La3Mg7Rh4 (C2/m) by ML-r2SCAN, quasi-harmonic to first order -> mean linear thermal expansion coefficient at 300 K from r2SCAN 13.4 ppm/K
SrAgTaS4 (P21/m) by ML-r2SCAN+rVV10 -> shear modulus of elasticity 11.9 GPa
Ge0.66Hf0.34O2 glass by ML-r2SCAN+rVV10 (remark: a learned potential made the glass) -> ΔE_form -2.37 eV per atom
β-AlGaO3/β-(InxGa1−x)2O3 (x = 0.125) heterojunction, coherently strained to (010)-oriented β-Al0.75Ga1.25O3 by an ML model of a dielectric-dependent hybrid with spin–orbit coupling (remark: this method failed a lab check) -> CBM of the second layer relative to the first layer -1.42 eV
NiAl(110) on a Sb2O3(100) substrate by ML-r2SCAN+rVV10 (remark: this method failed a lab check) -> work of separation 0.40 J/m^2
Si2SePo (P2_1/m) by ML-r2SCAN+rVV10 -> shear modulus of elasticity 19.1 GPa
Al2Zn8Ga4Ge3Pd4 (P-1) by ML-r²SCAN -> shear modulus of elasticity 32.0 GPa
La4Si3Pd2Se3 (110) (Cmmm) by an ML model of the study of adsorption in HSE06 (starting from r2SCAN's structures) -> ΔE_ads(NH3) at the HSE06 level -0.88 eV
P63/mmc Co(0001) on Pnma SrIn2O4(101), fit 4 by ML-r2SCAN+rVV10 with HSE06 band edges (remark: this method failed a lab check) -> electron barrier height 0.35 eV
K4BeAs2 (R-3m), Be vacancy defect (v(Be)) by ML-r2SCAN+rVV10 with HSE06 band edges (remark: further charges may be stable) -> (+/0) charge transition level above the VBM 0.56 eV
ZnSe1−xTex (x = 0.5)/ZnS1−xTex (x = 0.1875) heterojunction, coherently strained to (001)-oriented ZnS by ML-HSE06 with spin–orbit coupling (remark: this method failed a lab check) -> CBM of the second layer relative to the first layer -0.02 eV
LiLaPd6Ga (201) (P4/nmm) by ML-r²SCAN -> work function Φ 3.89 eV
willemite-type Zn2GeO4 by ML-r2SCAN, quasi-harmonic to first order -> mean linear thermal expansion coefficient at 300 K from r2SCAN 1.1 ppm/K
güggenite (Cu2MgO3) by ML-r²SCAN -> bulk modulus K 125 GPa
YZn3P3 (Cmcm) by ML-r²SCAN -> electron effective mass m* 0.41 m0
VNi4Ga3 (P3m1) by ML-r²SCAN -> plasma frequency ωp 3.02 eV